## Pm-3m NbIr3(111) on R-3m KLaTe2(0001)
ML-r2SCAN+rVV10 results
interface dipole: 2.66 eV

## cubic Si(110) with a cubic CeO2(111) overlayer
ML-r2SCAN+rVV10 results
interface dipole: -0.48 eV

## I41/a BaMoO4(001) on P6322 BaAl2O4(10-10), fit 2
ML-r2SCAN+rVV10 results
interface dipole: -0.39 eV

## cubic InSb(110) with a sulvanite-type Cu3VSe4(100) overlayer
ML-r2SCAN+rVV10 results
interface dipole: -0.16 eV

## hexagonal InGaO3(0001) with a hexagonal MnTe(10-10) overlayer
ML-r2SCAN+rVV10 results
interface dipole: 0.34 eV

## hexagonal WS2(0001) with a tetragonal ZnGeP2(101) overlayer
ML-r2SCAN+rVV10 results
interface dipole: 0.11 eV

## orthorhombic ScAlO3(100) with a β-ZrMo2O8(001) overlayer
ML-r2SCAN+rVV10 results
interface dipole: 0.78 eV

## A-Nd2O3(0001) with a rhombohedral Al4C3(0001) overlayer, fit 2
ML-r2SCAN+rVV10 results
interface dipole: 0.37 eV

## orthorhombic perovskite CaMnO3(001) with a hexagonal InGaO3(0001) overlayer
ML-r2SCAN+rVV10 results
interface dipole: 0.44 eV

## cubic Xe(111) with a trigonal La2O2S(0001) overlayer, fit 2
ML-r2SCAN+rVV10 results
interface dipole: 0.24 eV

## C2/m CuAl(11-2) on F-43m InP(100)
ML-r2SCAN+rVV10 results
interface dipole: -0.64 eV

## Im-3m Nb(100) on Fd-3m C(111)
ML-r2SCAN+rVV10 results
interface dipole: -2.81 eV